# Estimates from a network trained on simulations for real and hypothetical materials (not simulated directly)

compound & symmetry & theory & result \\
\hline
Mn2Se3S & P63/mmc & ML-r2SCAN+rVV10 & E(lowest non-FM order) − E(FM) 5 meV per magnetic atom \\
Sr$_3$PdCu$_3$Si$_2$ & No. 189 & ML-r2SCAN & mean imaginary part of the interband dielectric function from 800 to 2500 nm 21.1 \\